* non-crystalline Al2O3–PbO–GeO2–TeO2 (48.1 mol% Al2O3, 25.2 mol% PbO, 19.3 mol% GeO2, 7.4 mol% TeO2): ML-r2SCAN+rVV10 (remark: a learned potential made the glass) Young's modulus E 88 GPa
* C3H3BrN2(011) surface (space group P2_1/c): ML-r2SCAN+rVV10 E_vac − E_VBM 6.18 eV
* non-crystalline Ag13Ga6Sb5Se76 (at.%): ML-r2SCAN+rVV10 (remark: a learned potential made the glass) density (d) 5.19 g/cc
* Co(0001) on NbN(110) (rock salt structure): ML-r2SCAN+rVV10 (remark: this method failed a lab check) W_sep 3.60 J/m²
* ScPd2Ga on a CdZnTe2(001) substrate: ML-r2SCAN with HSE06 band edges (remark: this method failed a lab check) ΦBn 0.47 eV
* strontium indium yttrium oxide SrInYO4 (space group Pnma): ML-r2SCAN meta-GGA B0 133 GPa
* silver tantalum molybdenum sulfide AgTaMo2S6 (space group Cmc2_1): ML-HSE06 hybrid DFT estimated Eg 1.31 eV
* Cu3Cr4MnTi4O16 (space group P-1): ML-r2SCAN+U and HSE06 static εr 19.2